Task: estimate the ML-r²SCAN+rVV10 result for a neutral nitrogen vacancy (V_N) in Ti2TaN2 (C2/m) (N-rich).
Answer: ΔEf 3.55 eV